formula, space group, functional, direct absorption at 589 nm [per μm]
GeAc2Se4, I-42d, ML-r2SCAN shifted to the HSE06 gap+SOC, 1